Machine-learning estimates, not calculations

low quartz (SiO2), Ga_Si substitution next to interstitial hydrogen | ML-predicted HSE06 | binding energy of the neutral pair: 6 eV
diamond cubic Si (Fd-3m), P_Si-Li_i pair | surrogate HSE06 | binding energy for E_F pinned at the conduction band's bottom: -0.01 eV
rutile GeO2, N substituting for O next to a Cr atom at an interstitial site | surrogate HSE06 | pair binding energy (N_O(-1) + Cr_i(+1) → N_O–Cr_i(0)): 1.09 eV
HfZrO4 (Pc), nearest-neighbour configuration of the O vacancy and Re substituting for Zr, an ordered alloy | ML-HSE06 | binding energy (positive if they attract) (Re_Zr(-1) + v_O(0) → Re_Zr–v_O(-1)): 1.03 eV
monoclinic HfO2, Al on Hf's site next to interstitial O | ML-estimated HSE06 | charge-conserving binding energy for Al_Hf(-1) + O_i(-2) → Al_Hf–O_i(-3): 0.03 eV
4H-SiC, Zr replacing a C atom beside Be in place of one Si atom | ML-predicted HSE06 | binding energy of the -2 complex: 0.96 eV
θ-Al2O3, Hf_Al-Zr_Al pair | ML-predicted HSE06 | E_B (neutral): 1.22 eV
alpha-GaN, Hf substituting for Ga and substitutional As on the N site side by side | ML-predicted HSE06 | neutral-state association energy: -0.17 eV